Neural-network predictions for known or invented materials (not simulated directly).

## SrAlIn₄Sn₃F₂₇ (P1̄)
ML-GW (G0W0@r2SCAN) results
predicted Eg: 5.87 eV

## bilayer HfNbTe4
ML-r2SCAN+rVV10 results
remark: this method failed a lab check
interlayer separation energy: 0.361 J m⁻²

## YSrHgSn (P4/nmm)
ML-r2SCAN results
predicted Eg: 0.00 eV

## Co(0001) bonded to scheelite-type SrMoO₄(112)
ML-r2SCAN+rVV10 with HSE06 band edges results
n-type barrier height: 1.02 eV

## Hf₁₁.₅Ta₈.₉Zr₈Si₃.₅O₆₈.₂ glass
ML-r2SCAN+rVV10 results
remark: a learned potential made the glass
formation energy E_f: -3.40 eV atom⁻¹

## Ga₀.₇₅In₀.₂₅As/InP on a (001) GaAs substrate
ML-HSE06 + SOC results
remark: this method failed a lab check
barrier height for holes going from In₀.₂₅Ga₀.₇₅As to InP: 0.39 eV

## TlGe₅₂Bi (R3m), Bi_Ge center
ML-HSE06 results
remark: further charges may be stable
(0/−) defect level above the top of the valence band: 0.45 eV

## Pt(001) bonded to anti-CdI2-type Ta₂C(0001)
ML-r2SCAN+rVV10 results
remark: this method failed a lab check
work of separation (WoS): 6.35 J m⁻²

## NaPd₃InSn (P3m1)
ML-r2SCAN results
enthalpy of formation: -0.47 eV atom⁻¹

## ZrGe₄Au(202̄1) slab (P6̄m2)
ML-r2SCAN results
specific surface energy: 0.75 J m⁻²

## Mo₆PtZn₃N₂ (R32)
ML-r2SCAN results
modulus of rigidity (G): 115 GPa

## NaTaO₃/CaSn₀.₂₅Hf₀.₇₅O₃ on a (001) BaZrO₃ substrate
an ML model of a dielectric-dependent hybrid + SOC results
remark: this method failed a lab check
barrier height for holes going from NaTaO₃ to CaHf₀.₇₅Sn₀.₂₅O₃: 0.62 eV

## InGaSeS (P3m1)
ML-r2SCAN results
modulus of rigidity (G): 13.7 GPa

## Na₅TaWS₈ (P4̄)
ML-r2SCAN results
hole effective mass mh*: 2.67 m₀

## P₁₃.₅Si₁₂.₈B₅.₈O₆₇.₉ glass
ML-r2SCAN+rVV10 results
remark: a learned potential made the glass
mass density (ρ): 2.34 g/cm^3

## Mg₁₄CdMnO₁₆ (P4/mmm)
ML-r2SCAN+U and HSE06 results
high-frequency dielectric constant ε∞: 3.15